Output of a DFT surrogate for real and hypothetical materials (not calculations):

Calculations on H3CS2I2Br in #14 with ML-r²SCAN+rVV10 shifted to the HSE06 gap yield a birefringence at long wavelengths of 0.61. Calculations on VAsO4 in #52 with ML-r²SCAN shifted to the HSE06 gap yield a birefringence at long wavelengths of 0.211. Calculations on La4O4Se3 in #164 with ML-r²SCAN shifted to the HSE06 gap yield a birefringence at long wavelengths of 0.51. With ML-r²SCAN+rVV10 shifted to the HSE06 gap, we obtain for HBr in Cmc21 a birefringence at long wavelengths of 0.219. With ML-r²SCAN shifted to the HSE06 gap, we obtain for Rb4ThMo4O16 in #15 a birefringence at long wavelengths of 0.0248. Calculations on CrSb2(P2O7)3 in #14 with ML-r²SCAN shifted to the HSE06 gap yield a birefringence at long wavelengths of 0.056. Calculations on C6H20Nb4N2O2K in #14 with ML-r²SCAN shifted to the HSE06 gap with spin–orbit coupling yield a birefringence at long wavelengths of 0.177. Calculations on BaLi8S5 in #11 with ML-r²SCAN shifted to the HSE06 gap yield a birefringence at long wavelengths of 0.0205.